Estimated by a model fitted to DFT

Within surrogate r2SCAN+rVV10, Th(100) [Fm-3m]/Ca4P2O(001) [I4/mmm] (remark: this method failed a lab check: work of separation) is found to have a work of separation of 1.04 J/m².